- Si10H13BrN4O3 (P-1, triclinic): ML-r2SCAN with spin–orbit coupling spin-splitting parameter α of the conduction band 0.0000 eV Å
- Sr3B4H4N4O5 (C2/c, monoclinic): ML-r2SCAN with spin–orbit coupling spin-splitting parameter α of the conduction band 0.0000 eV Å
- aluminum titanate (I4122, tetragonal): ML-r2SCAN with spin–orbit coupling spin-splitting parameter α of the conduction band 0.0539 eV Å
- CuAsCl2 (Pnma): ML-r2SCAN with spin–orbit coupling spin-splitting parameter α of the conduction band 0.0000 eV Å
- KBa2Tl4Zn2F13 (P2/m, monoclinic): ML-r2SCAN with spin–orbit coupling spin-splitting parameter α of the conduction band 0.0000 eV Å
- Rb4Sr3Ag2Se6O18 (R-3m): ML-r2SCAN with spin–orbit coupling spin-splitting parameter α of the conduction band 0.0000 eV Å
- SrGa3Al9O19 (P63/mmc, hexagonal): ML-r2SCAN with spin–orbit coupling spin-splitting parameter α of the conduction band 0.0000 eV Å
- Sr3Nb4O12F2 (R-3m, rhombohedral): ML-r2SCAN with spin–orbit coupling spin-splitting parameter α of the conduction band 0.0000 eV Å